# Output of a DFT surrogate for known or invented materials (not simulated directly)

ML-r2SCAN meta-GGA run on ZnGa8Ge12Os8Ru3 (Ccc2), temperature: 300 finished: directionally averaged lattice thermal conductivity κl at 300 K for a monoisotopic composition (Peierls–Boltzmann equation, r2SCAN) = 2.67 W/(m K)
ML-r2SCAN with HSE06 band edges run on CaSi on an AlGaN2(10-10) substrate (remark: this method failed a lab check) finished: electron Schottky barrier = 1.55 eV
ML-r2SCAN+rVV10 with HSE06 band edges run on CuBe2BSe4 (I-42m, #121), missing selenium atom (V_Se) (remark: further charges may be stable) finished: ε(-1/0) − Ev = 1.62 eV
ML-r2SCAN with HSE06 band edges run on Ca2TiSnSi2O10 (P-1), Ra on Ca's site (remark: further charges may be stable) finished: ε(0/+1) − Ev = 1.34 eV